At the ML-r²SCAN+rVV10 level, amorphous Ti$_{0.51}$Ta$_{0.34}$Nb$_{0.15}$O$_{2.245}$ (remark: a learned potential made the glass) shows a formation energy per atom (E$_{form}$) of -3.12 eV/atom.